* CaAl4Te2 (P42/mnm): ML-r2SCAN+rVV10 elastic constant (C44) 17.2 GPa
* La3GaO6 (Cmc21): ML-DFT-r2SCAN highest longitudinal phonon frequency at gamma 640 cm-1
* Ca4Au3Ga (Pmm2): ML-DFT-r2SCAN reflectance (450 nm) 43.4 %
* Mg2Ag5Pt5 (C2/m): ML-DFT-r2SCAN resistivity times mean free path along worst axis 17.0 ×10⁻¹⁶ Ω m²
* GaO (C2/m): ML-r2SCAN+rVV10 elastic constant (C11) 141 GPa
* ScNbO4(110) on top of K3OI(100): ML-r2SCAN+rVV10 interface dipole 2.85 eV
* CoC12In3 (P4/mmm): ML-DFT-r2SCAN cohesive energy 6.00 eV/atom
* La2PdPt3Ga2 (P3m1): ML-DFT-r2SCAN reflectance (450 nm) 41.2 %